Surrogate-model predictions

{"compound": "SiGe", "space_group": "F-43m", "system": "Ru migration by the interstitial mechanism, ordered zinc-blende, charge +1", "method": "surrogate HSE", "migration barrier [eV]": 0.97}
{"compound": "fluorite-type calcium difluoride", "system": "Ca-vacancy-assisted migration of Ca-site Sn, q=0", "method": "ML-estimated r²SCAN", "migration barrier [eV]": 2.49}
{"compound": "germanium", "system": "Ge-vacancy-assisted migration of Ge-site Se, q=-2", "method": "surrogate HSE", "migration barrier [eV]": 1.33}
{"compound": "elemental silicon", "system": "W diffusing interstitially, q=+2", "method": "estimated HSE", "migration barrier [eV]": 1.66}
{"compound": "zinc monoxide", "system": "N diffusing interstitially, q=+3", "method": "surrogate HSE", "migration barrier [eV]": 1.55}
{"compound": "garnet Y3Al5O12", "system": "S diffusing interstitially, q=+2", "method": "ML-predicted HSE", "migration barrier [eV]": 1.32}
{"compound": "zinc-blende ZnS", "system": "N diffusing interstitially, q=0", "method": "ML-predicted r²SCAN", "migration barrier [eV]": 1.51}
{"compound": "Cu2O", "space_group": "Pn-3m", "system": "Be migration by the interstitial mechanism, cuprite, charge 0", "method": "estimated HSE", "migration barrier [eV]": 0.83}
{"compound": "ZrO2", "space_group": "P21/c", "system": "Au migration by the interstitial mechanism, monoclinic, charge +2", "method": "estimated HSE", "migration barrier [eV]": 3.05}
{"compound": "NiSi", "space_group": "Pnma", "system": "H migration by the interstitial mechanism, orthorhombic", "method": "ML-estimated r²SCAN", "migration barrier [eV]": 0.45}
{"compound": "gallium monoarsenide", "system": "Br diffusing interstitially, q=+3", "method": "estimated r²SCAN", "migration barrier [eV]": 1.62}
{"compound": "ZnTe", "space_group": "F-43m", "system": "Al migration by the interstitial mechanism, zinc-blende, charge 0", "method": "ML-estimated HSE", "migration barrier [eV]": 0.98}
{"compound": "ZnSe", "space_group": "F-43m", "system": "Pd migration by the interstitial mechanism, zinc-blende, charge +1", "method": "ML-HSE", "migration barrier [eV]": 0.23}
{"compound": "α-quartz germanium(IV) oxide", "system": "Ba diffusing interstitially, q=+2", "method": "estimated HSE", "migration barrier [eV]": 0.43}
{"compound": "TiSi2", "space_group": "Fddd", "system": "Sc migration by the vacancy mechanism, C54, on Si's site, paired with a vacancy of Si", "method": "surrogate r²SCAN", "migration barrier [eV]": 1.64}
{"compound": "rutile titanium(IV) oxide", "system": "Mn diffusing interstitially, q=+2", "method": "surrogate r²SCAN", "migration barrier [eV]": 0.76}
{"compound": "rock-salt tantalum(IV) carbide", "system": "C-vacancy-assisted migration of C-site Cr", "method": "ML-predicted r²SCAN", "migration barrier [eV]": 5.6}
{"compound": "BAs", "space_group": "F-43m", "system": "Ti migration by the vacancy mechanism, zinc-blende, on B's site, paired with a vacancy of B, charge +1", "method": "ML-estimated r²SCAN", "migration barrier [eV]": 4.05}
{"compound": "3C-carborundum", "system": "Ru diffusing interstitially, q=0", "method": "ML-estimated HSE", "migration barrier [eV]": 2.33}
{"compound": "corundum aluminum(III) oxide", "system": "Sb diffusing interstitially, q=+3", "method": "ML-estimated r²SCAN", "migration barrier [eV]": 2.93}
{"compound": "GaP", "space_group": "F-43m", "system": "Bi migration by the interstitial mechanism, zinc-blende, charge +3", "method": "estimated r²SCAN", "migration barrier [eV]": 1.6}
{"compound": "AlAs", "space_group": "F-43m", "system": "Au migration by the interstitial mechanism, zinc-blende, charge +1", "method": "estimated r²SCAN", "migration barrier [eV]": 0.46}
{"compound": "α-quartz silicon(IV) oxide", "system": "O-vacancy-assisted migration of O-site Te, q=-2", "method": "estimated HSE", "migration barrier [eV]": 5.19}
{"compound": "CdTe", "space_group": "F-43m", "system": "N migration by the interstitial mechanism, zinc-blende, charge +1", "method": "ML-estimated r²SCAN", "migration barrier [eV]": 0.88}
{"compound": "rutile tin(IV) oxide", "system": "Ge diffusing interstitially, q=+2", "method": "estimated r²SCAN", "migration barrier [eV]": 1.09}
{"compound": "ZrSiO4", "space_group": "I41/amd", "system": "vanadium migration by the interstitial mechanism, zircon-type, charge +3", "method": "surrogate r²SCAN", "migration barrier [eV]": 0.55}
{"compound": "gallium(III) antimonide", "system": "Ga-vacancy-assisted migration of Ga-site Ta, q=+2", "method": "estimated r²SCAN", "migration barrier [eV]": 1.85}
{"compound": "magnesium monoxide", "system": "Mn diffusing interstitially, q=0", "method": "ML-HSE", "migration barrier [eV]": 0.24}
{"compound": "bixbyite scandium sesquioxide", "system": "Ta diffusing interstitially, q=+5", "method": "surrogate r²SCAN", "migration barrier [eV]": 2.69}
{"compound": "hexagonal boron nitride", "system": "K diffusing interstitially, q=+1", "method": "ML-r²SCAN", "migration barrier [eV]": 0.3}
{"compound": "aluminium nitride", "system": "As diffusing interstitially, q=+1", "method": "ML-r²SCAN", "migration barrier [eV]": 1.21}
{"compound": "ordered zinc-blende In0.5Ga0.5As", "system": "H diffusing interstitially, q=-1", "method": "ML-predicted r²SCAN", "migration barrier [eV]": 0.73}